Predictions of a model fitted to DFT for known or invented materials.

formula	symmetry	functional	transport spin polarisation [%]
Ba<sub>8</sub>Zn<sub>4</sub>FeMo<sub>3</sub>Ir<sub>8</sub>	P3m1, #156	ML-r2SCAN+rVV10	-1
Li<sub>2</sub>CuNi<sub>2</sub>O<sub>5</sub>	C2/m, #12	ML-r2SCAN+U	100
TiFe<sub>2</sub>Mn<sub>3</sub>	P4/mmm, #123	ML-r2SCAN	24
Zr<sub>2</sub>ScNi<sub>9</sub>	R-3m, #166	ML-r2SCAN	-3
Ti<sub>5</sub>CrIr<sub>4</sub>	P4/mmm, #123	ML-r2SCAN	1
CoNi<sub>2</sub>Pd	I4/mmm, #139	ML-r2SCAN	48
Cr<sub>5</sub>Rh<sub>4</sub>Ge<sub>14</sub>	P2<sub>1</sub>/c, #14	ML-r2SCAN	2
K<sub>3</sub>FeNi<sub>2</sub>Ag<sub>2</sub>F<sub>15</sub>	Amm2, #38	ML-r2SCAN+U	96
SrOs<sub>2</sub>As<sub>2</sub>	P-6m2, #187	ML-r2SCAN	8
Y3Fe2Pd	R3m	ML-r2SCAN	37
Mn2Au2O5	P2/m	ML-r2SCAN+U	30
MnEuMgAs<sub>2</sub>	Cmc2<sub>1</sub>, #36	ML-r2SCAN+rVV10	100
Hf3Co2Ir	Cmmm	ML-r2SCAN	39
Ni<sub>4</sub>CoPd<sub>5</sub>	C2/m, #12	ML-r2SCAN	54
CoNi<sub>2</sub>Sn<sub>4</sub>	R-3m, #166	ML-r2SCAN	32
MnCo<sub>2</sub>RuGa<sub>4</sub>	R-3m, #166	ML-r2SCAN	23